Estimates from a network trained on simulations for possibly hypothetical materials:

compound & space group & method & Drude plasma frequency [eV] \\
\hline
tetragonal Ag4N3Ga & I4/mmm & ML-r2SCAN & 3.56 \\
cubic Ga5Cu2Ni4Sc2 & Pm-3 & ML-r2SCAN & 3.28 \\
Zr5ScTi6ZnRh3 & C2/c & ML-r2SCAN & 1.97 \\
orthorhombic NiNTe & Immm & ML-r2SCAN & 3.65 \\
tetragonal RuNi4Sc5 & P4/mmm & ML-r2SCAN & 5.10 \\
triclinic Ga49Zn7BC7 & P1 & ML-r2SCAN & 2.92 \\
orthorhombic Hf2FTaCo8 & F222 & ML-r2SCAN & 2.27 \\
cubic ZrRhEu2O6 & Fd-3m & ML-r2SCAN & 0.73 \\